ML-r2SCAN meta-GGA gives tetragonal Cr2Co21Ni3Ge3B6 (I-4m2, #119) a mean linear thermal expansion at 300 K of 11.4 ppm/K. ML-r²SCAN+rVV10 gives melt-quenched amorphous Hf20.8In12Si2.5O64.7 (remark: a learned potential made the glass) a density of 8.13 g/cm³. ML-r²SCAN with HSE06 band edges gives ErGa2 on AlN(10-10) (remark: this method failed a lab check; 4f levels left out) an electron barrier of 2.39 eV. ML-r2SCAN meta-GGA predicts that the monoclinic GeTaO4 (001) surface (C2/m, #12) has a surface energy of 0.52 J/m2. ML-r²SCAN+rVV10 with HSE06 band edges gives the Ni3Ge (110)/Cu2ZnGeTe4 (001) interface (remark: this method failed a lab check) an electron barrier of 0.13 eV. ML-r2SCAN meta-GGA predicts that monoclinic Sr4Bi2O9 (P21/c, #14) (T = 300 K) has an isotopically pure lattice thermal conductivity of 1.56 W/(m K). ML-r2SCAN meta-GGA gives a neutral Nb monovacancy in orthorhombic NaNbO3 (Pbcm, #57) (in the niobium-rich limit) a formation energy of 14.35 eV. an ML model of a dielectric-dependent hybrid + SOC gives the β-Ga2O3–β-Al1.25Ga0.75O3 heterointerface on a (001) β-AlGaO3 substrate (remark: this method failed a lab check) an electron barrier from the first layer into the second of 1.21 eV. ML-r2SCAN meta-GGA predicts that monoclinic SrMg3Zn4Sn2Pd3 (Cc, #9) has a plasma frequency of 4.19 eV. ML-DFT (PBEsol) predicts that Co2TeSn (Fm-3m) has a phonon-limited resistivity at 300 K of 24.0 μΩ cm. ML-r²SCAN and HSE06 predicts that AgFe2S3 (Pnma) has a static dielectric constant of 11.1. ML-r²SCAN+rVV10 with HSE06 band edges gives Pmc21 AlInN2(110) [wurtzite (10-10)] on Fd-3m Si(110) a valence offset (film less substrate) of -1.73 eV.